Ba2Mg3Al5Ag12Au6 (Cm) / ML-r2SCAN / interband ε<sub>2</sub> at 1 eV: 46.6
AgZnPO<sub>4</sub> (silver zinc phosphate) (I-4) / ML-r2SCAN / Poisson's ratio σ: 0.388